Learned estimates of DFT results (not simulated directly)

Task: estimate the ML-r2SCAN shifted to the HSE06 gap result for Bi₂MnScO₆ (P1̄).
Answer: birefringence value (Δn) at λ = 589 nm 0.128